Bi2Ca4Te (I4/mmm, #139), migration of the Ca vacancy, ion charge: 2, path: the easiest / ML-r²SCAN+rVV10 on a learned potential's paths / migration barrier: 0.71 eV
Al2As3Ga (Cc, #9), migration of the Al vacancy, ion charge: 3, path: the easiest / ML-r²SCAN on a learned potential's paths / migration barrier: 1.79 eV
GeMg3O5 (Pmma, #51), migration of the Ge vacancy, ion charge: 3, path: the easiest / ML-HSE06 on a learned potential's paths / migration barrier: 1.48 eV
Ba2HfO4 (Pbam, #55), migration of the O vacancy, ion charge: -2, path: the easiest / ML-r²SCAN on a learned potential's paths / migration barrier: 0.42 eV
AcLaO3 (Pnma, #62), migration of the La vacancy, ion charge: 3, path: the easiest / ML-r²SCAN on a learned potential's paths / migration barrier: 2.61 eV
FeIn (Cmcm), In migration by the interstitial mechanism, path: the easiest / ML-r²SCAN on a learned potential's paths / migration barrier: 0.21 eV
AsCdLi (P4/nmm, #129), migration of the Li vacancy, ion charge: 3, path: the easiest / ML-r²SCAN+rVV10 on a learned potential's paths / migration barrier: 0.64 eV
LuNbO4 (Pbcn), Lu migration by the vacancy mechanism, charge: 3, path: the easiest / ML-r²SCAN on a learned potential's paths / migration barrier: 2.52 eV